Rough figures, taken from calculations and perturbed at random

InGaZnO4 (IGZO) (P2/m), Zn-Zn pair (Zn_Ga–Zn_Ga), an ordered alloy; approximate HSE06 hybrid DFT; binding energy (positive if they attract) (between neutral defects) 0.36 eV
sapphire (aluminum oxide), Cl-C pair (Cl_O–C_Al); approximate HSE06 hybrid DFT (remark: C_Al–Cl_O(-3) has rearranged away from the named sites; C_Al–Cl_O(-4) can rearrange into a lower defect; C_Al–Cl_O(-4) has rearranged away from the named sites; C_Al–Cl_O(-4) may not be converged; C_Al–Cl_O can rearrange into a lower defect); transition level above valence band (-3/-4) 6.76 eV
alpha-SnO (P4/nmm), In on Sn's site next to In on Sn's site; approximate HSE06 hybrid DFT; binding energy (positive if they attract) (In_Sn(-1) + In_Sn(-1) + 2 h⁺ → In_Sn–In_Sn(0)) 0.54 eV
La2O3 (lanthana) (P-3m1), migration of the N interstitial, hexagonal, q=-3; approximate r2SCAN meta-GGA; migration barrier (within the (0 0 1) plane) 0.75 eV